Formula; Space group; Case; Functional; Electron work function [eV]
SnAlLi₆; P4/mmm, no. 123; (1 1 2) face; ML-r2SCAN; 3.39